crystal	functional	remark	result
Al0.125Ga0.875As0.625P0.375/In0.1875Al0.3125Ga0.5P on a (001) GaAs0.75P0.25 substrate	ML-HSE06 + SOC	this method failed a lab check	VBO (first layer relative to the second layer) 0.39 eV
Ag(001) on a Ca-terminated orthorhombic perovskite-structured CaZrO3(010) substrate	ML-r²SCAN+rVV10 with HSE06 band edges	-	barrier height ΦBn 2.39 eV